{"formula": "hexagonal FO12Ra5V3", "sg": "#176", "xc": "ML-HSE06", "electronic contribution to the dielectric constant": 3.15}
{"formula": "Bi3(TeO6)(BO3)", "sg": "P63", "xc": "ML-r²SCAN", "electronic contribution to the dielectric constant": 4.86}
{"formula": "tetragonal MnN4PZn2", "sg": "#121", "xc": "ML-r²SCAN", "electronic contribution to the dielectric constant from r2SCAN": 9.0}
{"formula": "orthorhombic Cu4Mn3S4Si3Te4", "sg": "#60", "xc": "ML-r2SCAN and r2SCAN+rVV10", "electronic contribution to the dielectric constant": 9.4}
{"formula": "orthorhombic Ni2Mo3S8 (nickel molybdenum sulfide)", "sg": "#44", "xc": "ML-HSE06, on the structure from r2SCAN", "electronic contribution to the dielectric constant": 11.8}
{"formula": "cubic MgN2O6", "sg": "#205", "xc": "ML-r²SCAN", "electronic contribution to the dielectric constant": 2.34}
{"formula": "orthorhombic AuF4 (gold fluoride)", "sg": "#43", "xc": "ML-r2SCAN and HSE06", "electronic contribution to the dielectric constant": 3.68}
{"formula": "monoclinic Bi7ScV24O72 (bismuth scandium vanadium oxide)", "sg": "#5", "xc": "ML-r²SCAN", "electronic contribution to the dielectric constant from r2SCAN": 4.27}
{"formula": "tetragonal BeSnP2 (beryllium tin phosphide)", "sg": "#122", "xc": "ML-r2SCANh", "electronic contribution to the dielectric constant": 9.3}
{"formula": "Ag4SiP8", "sg": "I41/a", "xc": "ML-HSE06", "electronic contribution to the dielectric constant": 11.1}
{"formula": "monoclinic Mg8Zn15O23 (magnesium zinc oxide)", "sg": "#5", "xc": "ML-HSE06", "electronic contribution to the dielectric constant": 3.35}
{"formula": "orthorhombic Rb2BaS2 (rubidium barium sulfide)", "sg": "#72", "xc": "ML-r2SCAN+rVV10 and HSE06", "electronic contribution to the dielectric constant": 3.22}
{"formula": "orthorhombic CdMgSc6Se14Zn3", "sg": "#33", "xc": "ML-HSE06", "electronic contribution to the dielectric constant": 6.91}
{"formula": "RbNaGa2B2O7", "sg": "P-1", "xc": "ML-HSE06", "electronic contribution to the dielectric constant": 2.50}
{"formula": "SrGa2Si2O8", "sg": "I41/acd", "xc": "ML-r²SCAN", "electronic contribution to the dielectric constant from r2SCAN": 2.96}
{"formula": "rhombohedral NNa10O10P", "sg": "#146", "xc": "ML-r²SCAN", "electronic contribution to the dielectric constant": 2.48}
{"formula": "rhombohedral Cs6PbF8 (cesium lead fluoride)", "sg": "#148", "xc": "ML-r²SCAN", "electronic contribution to the dielectric constant from r2SCAN": 2.42}
{"formula": "tetragonal BrCl9Cs4Mg2Sr", "sg": "#139", "xc": "ML-r2SCAN and r2SCAN+rVV10", "electronic contribution to the dielectric constant": 2.70}
{"formula": "orthorhombic KTaMoSe4 (potassium tantalum molybdenum selenide)", "sg": "#25", "xc": "ML-r²SCAN", "electronic contribution to the dielectric constant from r2SCAN": 9.7}
{"formula": "orthorhombic AgMgInSe3 (silver magnesium indium selenide)", "sg": "#20", "xc": "ML-r²SCAN", "electronic contribution to the dielectric constant from r2SCAN": 6.22}
{"formula": "tetragonal Ca2MgO7Si2", "sg": "#113", "xc": "ML-r²SCAN", "electronic contribution to the dielectric constant": 2.73}
{"formula": "triclinic NiTi7O16 (nickel titanium oxide)", "sg": "#2", "xc": "ML-r²SCAN", "electronic contribution to the dielectric constant": 8.2}
{"formula": "orthorhombic Ba5P2STe", "sg": "#46", "xc": "ML-r2SCAN and r2SCAN+rVV10", "electronic contribution to the dielectric constant": 6.24}
{"formula": "orthorhombic CrCsS3Te2Y2", "sg": "#40", "xc": "ML-r²SCAN", "electronic contribution to the dielectric constant from r2SCAN": 6.49}
{"formula": "monoclinic Li2MnS3SeSn", "sg": "#8", "xc": "ML-HSE06", "electronic contribution to the dielectric constant": 4.71}
{"formula": "tetragonal LaInBi4O9 (lanthanum indium bismuth oxide)", "sg": "#129", "xc": "ML-HSE06, on the structure from r2SCAN", "HSE06 electronic dielectric constant": 5.29}
{"formula": "triclinic BBa2F4FeGa2O6", "sg": "#2", "xc": "ML-r²SCAN", "electronic contribution to the dielectric constant from r2SCAN": 3.19}
{"formula": "orthorhombic CsLiCl2 (cesium lithium chloride)", "sg": "#63", "xc": "ML-HSE06", "electronic contribution to the dielectric constant": 2.52}
{"formula": "Sr4MnPtO8", "sg": "Cmmm", "xc": "ML-HSE06", "electronic contribution to the dielectric constant": 5.01}
{"formula": "monoclinic Cu4Fe2O5 (copper iron oxide)", "sg": "#7", "xc": "ML-r2SCAN and r2SCAN+rVV10", "electronic contribution to the dielectric constant": 7.87}
{"formula": "monoclinic Bi2H2LiS6Sm", "sg": "#4", "xc": "ML-r2SCAN and r2SCAN+rVV10", "electronic contribution to the dielectric constant": 7.17}
{"formula": "rhombohedral Na3P6S24Sr6Y", "sg": "#167", "xc": "ML-r²SCAN", "electronic contribution to the dielectric constant": 4.28}